Estimates for ideal, clean interfaces

{"compound": "KDyS2 (0001) (R-3m) on PbBrF (001) (P4/nmm)", "method": "ML-estimated r²SCAN+rVV10", "interface separation energy [J/m²]": 0.22}
{"compound": "Ag (001) on a BaF2 (110) substrate", "method": "ML-estimated r²SCAN+rVV10", "remark": "this method failed a lab check: a work of adhesion's change between two substrates", "work of interfacial separation per unit area [J/m²]": 0.37}
{"compound": "Ta(110) on Mo-ended Mo2B(001) (CuAl2 structure)", "method": "ML-estimated r²SCAN+rVV10", "remark": "this method has passed no lab check, and failed one on pairs that react", "work of interfacial separation per unit area [J/m²]": 5.55}
{"compound": "Ta2AlC (0001) (P63/mmc) on Ti5Se4 (100) (I4/m)", "method": "ML-estimated r²SCAN+rVV10", "interface separation energy [J/m²]": 2.18}
{"compound": "P63/mmc Cr2AlC(0001) on P63mc BeO(0001)B", "method": "ML-estimated r²SCAN+rVV10", "remark": "this method failed a lab check: work of separation", "interface separation energy [J/m²]": 2.48}
{"compound": "R-3c CaCO3(10-14) on Cmce KO(111)", "method": "ML-estimated r²SCAN+rVV10", "interface separation energy [J/m²]": 0.4}
{"compound": "YPt3 (111) (Pm-3m) on K2Te (111) (Fm-3m)", "method": "ML-estimated r²SCAN+rVV10", "remark": "this method failed a lab check: work of separation", "interface separation energy [J/m²]": 0.91}
{"compound": "Ge2ON2 (110) (Cmc21) on TiS3 (001) (P21/m)", "method": "ML-estimated r²SCAN+rVV10", "interface separation energy [J/m²]": 0.36}
{"compound": "Pm-3n V3Sb(110) on Pm-3n Mo3Ga(110)", "method": "ML-estimated r²SCAN+rVV10", "interface separation energy [J/m²]": 6.75}
{"compound": "CaIn2P2 (0001) (P63/mmc) on Sr2PdO3 (001) (Immm)", "method": "ML-estimated r²SCAN+rVV10", "interface separation energy [J/m²]": 0.91}
{"compound": "Mg3Sb2 (0001) (P-3m1) on AlP (100) (F-43m)", "method": "ML-estimated r²SCAN+rVV10", "interface separation energy [J/m²]": 1.38}
{"compound": "HfC (100) (Fm-3m) on RbPrSe2 (10-11) (R-3m)", "method": "ML-estimated r²SCAN+rVV10", "remark": "this method failed a lab check: work of separation", "interface separation energy [J/m²]": 0.37}
{"compound": "Pbcn W2C(101) on R-3m RbDyO2(0001)", "method": "ML-estimated r²SCAN+rVV10", "remark": "this method failed a lab check: work of separation", "interface separation energy [J/m²]": 0.56}
{"compound": "Ni (001) on a VB (101) substrate", "method": "ML-estimated r²SCAN+rVV10", "remark": "this method has passed no lab check, and failed one on pairs that react", "work of interfacial separation per unit area [J/m²]": 4.71}
{"compound": "P63/mmc RhTe(10-10) on P-3m1 PtSe2(0001)", "method": "ML-estimated r²SCAN+rVV10", "interface separation energy [J/m²]": 0.36}
{"compound": "TbZn (100) (Pm-3m) on MgB2 (10-10) (P6/mmm)", "method": "ML-estimated r²SCAN+rVV10", "interface separation energy [J/m²]": 3.71}
{"compound": "P-6m2 NbN(10-12) on Fd-3m LiZn(100)", "method": "ML-estimated r²SCAN+rVV10", "interface separation energy [J/m²]": 2.84}
{"compound": "P-3m1 PtSe2(0001) on F-43m AlSb(100)", "method": "ML-estimated r²SCAN+rVV10", "remark": "this method failed a lab check: work of separation", "interface separation energy [J/m²]": 0.44}
{"compound": "P42/mnm TaO2(100) on Im-3m Li(111)", "method": "ML-estimated r²SCAN+rVV10", "interface separation energy [J/m²]": 1.37}
{"compound": "TaB (010) (Cmcm) on NiGe (101) (Pnma)", "method": "ML-estimated r²SCAN+rVV10", "interface separation energy [J/m²]": 4.33}
{"compound": "Im-3m Li(110) on P4/nmm ThOTe(001)", "method": "ML-estimated r²SCAN+rVV10", "remark": "this method failed a lab check: work of separation", "interface separation energy [J/m²]": 1.24}
{"compound": "Ta3Al2C (100) (P4132) on LiPb (10-11) (R-3m)", "method": "ML-estimated r²SCAN+rVV10", "interface separation energy [J/m²]": 2.13}
{"compound": "Imma BaAg2(121) on P63/mmc V2AlC(0001)", "method": "ML-estimated r²SCAN+rVV10", "interface separation energy [J/m²]": 2.21}
{"compound": "Im-3m Li(111) on R-3m RbSmSe2(0001)", "method": "ML-estimated r²SCAN+rVV10", "remark": "this method failed a lab check: work of separation", "interface separation energy [J/m²]": 0.31}